Surrogate-model predictions for real and hypothetical materials:

ML-r2SCAN predicts that a (10-14)-oriented surface of La3Ni2Zn7 [R-3m] has a surface energy γ of 1.06 J m⁻².
ML-r2SCAN gives the (010) surface of CoNiGe [Pnma] a surface energy γ of 1.66 J m⁻².
ML-r2SCAN gives a (131)-oriented surface of Mn2Si7O6 [C2/m] a surface energy γ of 1.04 J m⁻².
ML-r2SCAN gives a (110)-oriented surface of PbSnS2 [P2_1/m] a surface energy γ of 0.24 J m⁻².
ML-r2SCAN predicts that a (110)-oriented surface of Si3PtAl4 [P4/mmm] has a surface energy γ of 0.92 J m⁻².
ML-r2SCAN predicts that the (111) surface of Cs2O [Fm-3m] has a surface energy γ of 0.11 J m⁻².
ML-r2SCAN predicts that a (1-11)-oriented surface of Fr15Ga15O28(NH2)F3 [P1] has a surface energy γ of 0.54 J m⁻².
ML-r2SCAN predicts that a (0001)-oriented surface of Ca2Y3Sn3 [P6_3/mcm] has a surface energy γ of 0.85 J m⁻².
ML-r2SCAN predicts that a (11-20)-oriented surface of Y3TlO6 [R-3] has a surface energy γ of 1.20 J m⁻².
ML-r2SCAN+U gives the (100) surface of Cu11P6O26 [P-1] a surface energy γ of 0.68 J m⁻².
ML-r2SCAN+rVV10 predicts that the (112) surface of MoTe [Pnma] has a surface energy γ of 0.43 J m⁻².
ML-r2SCAN+D4 gives a (10-3)-oriented surface of ZrNbS3 [P2_1/m] a surface energy γ of 0.56 J m⁻².
ML-r2SCAN gives a (112)-oriented surface of LaIrPtSn2 [P4/nmm] a surface energy γ of 1.09 J m⁻².
ML-r2SCAN+rVV10 gives a (10-12)-oriented surface of Al3N2As [P6_3/mmc] a surface energy γ of 1.37 J m⁻².
ML-r2SCAN+D4 gives a (10-10)-oriented surface of NaLiTa2S4 [P-3m1] a surface energy γ of 1.30 J m⁻².
ML-r2SCAN gives a (110)-oriented surface of RuCo8 [I4/mmm] a surface energy γ of 2.44 J m⁻².